Neural-network predictions for real and hypothetical materials (not first-principles results)

With ML-DFT-r2SCAN, we obtain for the triclinic In14Mg7Tm3(001) surface (space group P1) an E_vac − EF of 3.97 eV.

Calculations on the point defect Vac_Mg in trigonal Mg6LuKSe4S4 (space group P-3m1) with ML-r²SCAN with HSE06 band edges (remark: further charges may be stable) yield a transition level ε(0/-1) measured from the VBM of 0.66 eV.

With ML-r²SCAN+rVV10 with HSE06 band edges, we obtain for a Ru5Si3(110)/barium hydride chloride (001) Schottky contact (remark: this method failed a lab check) an Ec − EF at the interface of 1.90 eV.

With ML-r²SCAN on a learned potential's paths, we obtain for zirconium interstitial migration in cubic ordered Zr0.5Ti1.5Be3 (space group Fm-3m) (path: the easiest) a migration barrier of 0.91 eV.

Calculations on Cr on Ti's site in Zn2Ti3O8 (space group P4332) with ML-r²SCAN with HSE06 band edges (remark: further charges may be stable) yield a transition level ε(0/-1) measured from the VBM of 2.43 eV.

Calculations on amorphous Al80Ba20 oxide with ML-DFT-r2SCAN (remark: a learned potential made the glass) yield a static dielectric constant of 9.5.

With ML-DFT-r2SCAN, we obtain for the tetragonal GdBr2Cl(110) surface (space group I4/m) an ionization potential of 7.76 eV.

With ML-r²SCAN+rVV10, we obtain for the hexagonal LiKTe(0001) surface (space group P63/mmc) an ionization potential of 2.58 eV.

Calculations on SrTa2CdO7 (space group Cm) with ML-DFT-r2SCAN yield an average electron effective mass of 0.62 m_e.

Calculations on the point defect Te_i in monoclinic Zn2HgTe3 (space group Cc) with ML-r²SCAN+rVV10 with HSE06 band edges (remark: further charges may be stable) yield a transition level ε(+1/0) measured from the VBM of 0.32 eV.

With ML-r²SCAN+rVV10 with HSE06 band edges, we obtain for holmium nitride (100) deposited on barium stannate (100) (remark: 4f levels left out) a valence-band offset (film minus the substrate) of 2.30 eV.

With ML-r²SCAN with HSE06 band edges, we obtain for a Ni2In contact to zinc oxide (0001) (remark: this method failed a lab check) an Ec − EF at the interface of -0.08 eV.